Machine-learning estimates, not calculations

Calculations on the first-neighbour pair formed by the P_Ge substitutional defect and the Au_Si substitutional defect in zinc-blende SiGe (an ordered alloy) with ML-predicted HSE06 yield a binding energy when E_F lies at the conduction band's bottom of 1.17 eV.

With surrogate HSE06, we obtain for Al on Zn's site next to interstitial Li in zinc-blende ZnS an energy lowering upon pairing, Al_Zn(+1) + Li_i(-1) → Al_Zn–Li_i(0) of 0.75 eV.

With ML-HSE06, we obtain for the K_B-H_i pair in cubic BN a charge-conserving binding energy for K_B(-2) + H_i(+1) → K_B–H_i(-1) of 3.89 eV.

Calculations on the Br-on-O substitution with interstitial H as its nearest neighbour in α-quartz SiO2 with ML-HSE06 yield a binding energy, neutral complex from neutral partners of 3.87 eV.

With ML-predicted HSE06, we obtain for a complex of one Sr atom in place of a host Zn atom and Mg at a site normally held by Zn at nearest-neighbour separation in zinc-blende ZnSe a Fermi-level-dependent binding energy at mid-gap of 0.04 eV.

With ML-estimated HSE06, we obtain for As on N's site next to Ti on Al's site in wurtzite AlN (space group P63mc) a pair binding energy at total charge +2 of -0.23 eV.

With estimated HSE06, we obtain for Ge on Zr's site next to interstitial Ni in monoclinic ZrO2 a charge-conserving binding energy for Ge_Zr(-2) + Ni_i(0) → Ge_Zr–Ni_i(-2) of 0.76 eV.

With ML-HSE06, we obtain for Sb at a Ge site next to a Co_i interstitial in rutile GeO2 (space group P42/mnm) a pair binding energy for a Fermi level at mid-gap of -0.88 eV.

With surrogate HSE06, we obtain for S substituting for P and a single Mn interstitial side by side in zinc-blende InP a binding energy (positive if they attract) (S_P(+1) + Mn_i(0) → S_P–Mn_i(+1)) of 0.04 eV.

Calculations on a nearest-neighbor pair of a Li_i interstitial and a Cr atom at an interstitial site in wurtzite GaN (space group P63mc) with ML-estimated HSE06 yield a binding energy (positive if they attract) (Cr_i(+1) + Li_i(+1) → Cr_i–Li_i(+2)) of -0.19 eV.

With ML-predicted HSE06, we obtain for C on the Ge sublattice in the first coordination shell of Te occupying one Ge site in diamond-cubic Ge (space group Fd-3m) a neutral binding energy of 0.42 eV.

Calculations on the nearest-neighbour pair of the Cu_i defect and a single Li interstitial in bixbyite In2O3 with ML-estimated HSE06 yield a defect-pair binding energy for Cu_i(+2) + Li_i(+1) → Cu_i–Li_i(+3) of -0.53 eV.

With ML-estimated HSE06, we obtain for Si on the La site paired with Ta in place of one La atom in hexagonal La2O3 a binding energy (positive if they attract) (Si_La(-1) + Ta_La(0) → Si_La–Ta_La(-1)) of 0.58 eV.

With ML-HSE06, we obtain for the Cl_Te substitutional defect adjacent to Ba at a site normally held by Cd in zinc-blende CdTe a charge-neutral pair binding energy of 0.47 eV.

With surrogate HSE06, we obtain for the Ga vacancy next to an extra, interstitial Co atom in β-Ga2O3 a binding energy (positive if they attract) (between neutral defects) of 7.1 eV.

Calculations on a complex of C on the As site and substitutional N on the As sublattice in CuAu-I ordered InGaAs2 (space group P-4m2) (an ordered alloy) with surrogate HSE06 yield a binding energy (Fermi level at mid-gap) of -0.19 eV.

Calculations on Al substituting for C adjacent to Bi at a site normally held by C in diamond (C) with ML-predicted HSE06 yield an energy lowering upon pairing, Al_C(-1) + Bi_C(0) → Al_C–Bi_C(-1) of 0.17 eV.

Calculations on the Hf_Mg-H_i pair in rock-salt MgO with ML-predicted HSE06 yield an energy lowering upon pairing, Hf_Mg(+2) + H_i(+1) → Hf_Mg–H_i(+3) of -0.85 eV.

Calculations on the 1NN complex of C substituting for Al with one Mo atom in place of a host Al atom in alpha-Al2O3 with estimated HSE06 yield a binding energy of the complex formed via C_Al(+1) + Mo_Al(+2) → C_Al–Mo_Al(+3) of 0.38 eV.

Calculations on a F_O substitution next to Fe at a Hf site in monoclinic HfO2 (space group P21/c) with surrogate HSE06 yield a binding energy of the complex formed via F_O(+1) + Fe_Hf(+1) → F_O–Fe_Hf(+2) of -0.17 eV.

Calculations on the Br_O-V_Zn pair in B4 ZnO with ML-predicted HSE06 yield a binding energy associated with Br_O(+1) + v_Zn(+1) → Br_O–v_Zn(+2) of 1.64 eV.

With estimated HSE06, we obtain for a single Li interstitial next to a vacancy on the S sublattice in 2H-MoS2 (space group P63/mmc) a binding energy (positive if they attract) (Fermi level at the conduction band's bottom) of 1.3 eV.

With surrogate HSE06, we obtain for a complex of Si replacing an O atom and a N_i interstitial in rhombohedral perovskite LaAlO3 a fixed-charge binding energy for Si_O(+4) + N_i(+1) → Si_O–N_i(+5) of 2.4 eV.

With ML-predicted HSE06, we obtain for a nearest-neighbor pair of a vacancy on the Ga site and a W_Ga substitution in zinc-blende GaSb (space group F-43m) a stabilization energy of the pair in W_Ga(+1) + v_Ga(-3) → W_Ga–v_Ga(-2) of 0.74 eV.